Estimates for ideal, clean interfaces

{"formula": "Pnma ZrGe(010) on Im-3m Ta(110)", "xc": "ML-predicted r2SCAN+rVV10", "work per unit area to separate the interface into two free surfaces [J m⁻²]": 3.62}